Estimated by a model fitted to DFT

{"compound": "FeNi (100) deposited on Ni3Si (100)", "method": "estimated r²SCAN+rVV10", "work of separation [J/m²]": 5.04}
{"compound": "ThNiSn (110) deposited on Rb2S5 (001)", "method": "estimated r²SCAN+rVV10", "work of separation [J/m²]": 2.2}
{"compound": "TiSi (110) deposited on LiAlGe (110)", "method": "estimated r²SCAN+rVV10", "remark": "this method failed a lab check: work of separation", "work of separation [J/m²]": 1.64}
{"compound": "Ni2Si (001) deposited on BaSnF6 (01-12)", "method": "estimated r²SCAN+rVV10", "remark": "this method failed a lab check: work of separation", "work of separation [J/m²]": 0.76}
{"compound": "SrCuAs (10-10) deposited on SrTiO3 (100)", "method": "estimated r²SCAN+rVV10", "work of separation [J/m²]": 0.83}
{"compound": "P6222 NbSi2(10-10) on P6222 NbGe2(10-10)", "method": "estimated r²SCAN+rVV10", "work of separation [J/m²]": 4.42}
{"compound": "Pnma GeSe(100) on Pnma YCuS2(001)", "method": "estimated r²SCAN+rVV10", "work of separation [J/m²]": 0.42}
{"compound": "Im-3m Fe(100) on P63/mmc Sr(10-10)", "method": "estimated r²SCAN+rVV10", "work of separation [J/m²]": 1.76}